# Neural-network predictions for possibly hypothetical materials (not simulated directly)

Calculations on amorphous Si78Al18Y4 oxynitride with 20% N with ML-DFT (r2SCAN) (remark: a learned potential made the glass) yield an estimated E_g including tail states of 3.88 eV.